Formula & Space group & Method & Electronic permittivity \\
\hline
LiZr2(SbO4)3 & R-3c & ML-r2SCAN & 3.6 \\
RbPF6 & R-3 & ML-HSE06 & 1.9 \\
GeSbSe2As & C2/m & ML-HSE06+D3 & 11 \\
Ga2TiO5 & Pnma & ML-HSE06 & 4.2 \\